Estimates for ideal, clean interfaces

Calculations on rhombohedral Ba2BiSbO6(11-20) covered by cubic Fe3O4(100) with surrogate r²SCAN+rVV10 (remark: this method failed a lab check: work of separation) yield an ideal work of separation (W_sep) of 1.31 J m⁻².

With surrogate r²SCAN+rVV10, we obtain for hexagonal Tm(0001) covered by hexagonal Pd2Si(0001) an ideal work of separation (W_sep) of 4 J m⁻².

Calculations on cubic ZnTe(110) covered by rhombohedral InF3(10-14) with surrogate r²SCAN+rVV10 yield an ideal work of separation (W_sep) of 0.82 J m⁻².

With surrogate r²SCAN+rVV10, we obtain for cubic NdMg2(100) covered by cubic ScSe(100) an ideal work of separation (W_sep) of 1.21 J m⁻².

With surrogate r²SCAN+rVV10, we obtain for P63/mmc Ti3AlC2(0001) on Fm-3m NdTe(100) an ideal work of separation (W_sep) of 2.1 J m⁻².

With surrogate r²SCAN+rVV10, we obtain for InSe(0001) (P-6m2) covered by cubic Ir(111) (remark: this method failed a lab check: work of separation) an ideal work of separation (W_sep) of 0.98 J m⁻².

With surrogate r²SCAN+rVV10, we obtain for tetragonal MgF2(100) covered by hexagonal Cd(10-10) (remark: this method failed a lab check: work of separation) an ideal work of separation (W_sep) of 0.31 J m⁻².

With surrogate r²SCAN+rVV10, we obtain for Fd-3m HfMo2(100) on Fd-3m C(100) (remark: this method failed a lab check: work of separation) an ideal work of separation (W_sep) of 6.57 J m⁻².